Within ML-r²SCAN, crystalline PdRu on amorphous HfO2 (remark: a learned potential made the glass) is found to have an unrelaxed work of adhesion of 1.4 J m-2.